These calculated values have been blurred a little, so none is exact

{"compound": "zinc-blende SiGe", "space_group": "F-43m", "system": "vacancy of Si next to a vacancy of Si, an ordered alloy", "method": "approximate HSE06", "remark": "v_Si–v_Si(+1) can rearrange into a lower defect; v_Si–v_Si can rearrange into a lower defect", "pair binding energy (energy released on pairing) for V(Si)^0 + V(Si)^+ ⇌ (V(Si)-V(Si))^+ [eV]": 0.62}
{"compound": "ZrSiO4", "space_group": "I41/amd", "system": "P on Si's site next to P on Si's site", "method": "approximate HSE06", "pair binding energy (energy released on pairing) for p-type limit, EF = Ev [eV]": -0.25}
{"compound": "monoclinic ordered Hf0.5Zr0.5O2", "space_group": "Pc, No. 7", "system": "defect pair of Hf-site Al and O-site F, ordered alloy", "method": "approximate HSE06", "charge-state transition level (+/0) under the CBM [eV]": 4.67}
{"compound": "m-hafnium oxide", "system": "defect pair of O-site F and Hf-site Lu", "method": "approximate HSE06", "pair binding energy (energy released on pairing) for EF = Ev + Eg/2 [eV]": 0.29}
{"compound": "tetragonal tin dioxide", "space_group": "P42/mnm, No. 136", "system": "interstitial Cu (Cu(i)) diffusion, rutile, charge state +2, unpaired electrons: 1", "method": "approximate HSE06", "E_mig along [0 0 1] [eV]": 0.38}
{"compound": "sapphire (alumina)", "system": "defect pair of Al-site Ca and a Cu interstitial", "method": "approximate HSE06", "remark": "Ca_Al–Cu_i(+3) may not be converged", "charge-state transition level (3+/2+) referenced to the VBM [eV]": 0.04}
{"compound": "monoclinic gallium oxide", "system": "defect pair of Ga-site Zr and an O vacancy", "method": "approximate HSE06", "remark": "Zr_Ga–v_O(+3) has rearranged away from the named sites", "charge-state transition level (3+/+) under the CBM [eV]": 1.29}
{"compound": "cubic boron arsenide", "system": "defect pair of an As antisite on the B site and B-site Be", "method": "approximate HSE06", "pair binding energy (energy released on pairing) for As(B)^+ + Be(B)^- ⇌ (As(B)-Be(B))^0 [eV]": 0.95}
{"compound": "aluminum arsenide", "system": "defect pair of As-site O and an As vacancy", "method": "approximate HSE06", "remark": "the host may rearrange around O_As–v_As(+1); the host may rearrange around O_As–v_As(0); O_As–v_As can rearrange into a lower defect", "charge-state transition level (+/0) referenced to the VBM [eV]": 0.81}
{"compound": "AlN", "space_group": "P63mc", "system": "As migration by the interstitial mechanism, wurtzite, charge -1", "method": "approximate r2SCAN", "migration barrier for 3D diffusion [eV]": 1.76}
{"compound": "baddeleyite (zirconia)", "system": "defect pair of Zr-site Al and Zr-site Ta", "method": "approximate HSE06", "charge-state transition level (0/−) under the CBM [eV]": 0.74}
{"compound": "zircon-type hafnium silicate", "system": "defect pair of O-site N and Hf-site Y", "method": "approximate HSE06", "pair binding energy (energy released on pairing) for N(O)^+ + Y(Hf)^- ⇌ (N(O)-Y(Hf))^0 [eV]": 0.03}
{"compound": "low quartz (silica)", "system": "defect pair of Si-site As and a Si vacancy", "method": "approximate HSE06", "remark": "As_Si–v_Si(+1) may not be converged", "charge-state transition level (+/0) under the CBM [eV]": 5.37}
{"compound": "wurtzite beryllium oxide", "system": "O vacancy", "method": "approximate HSE06", "charge-state transition level (0/2−) referenced to the VBM [eV]": 8.25}
{"compound": "zinc selenide", "system": "defect pair of Se-site Cl and a Zn vacancy", "method": "approximate HSE06", "pair binding energy (energy released on pairing) for neutral pair from neutral constituents [eV]": 3.1}
{"compound": "magnesium oxide", "system": "defect pair of Mg-site B and a Mg vacancy", "method": "approximate HSE06", "remark": "at or just beyond a band edge in HSE06", "charge-state transition level (−/3−) referenced to the VBM [eV]": 7.29}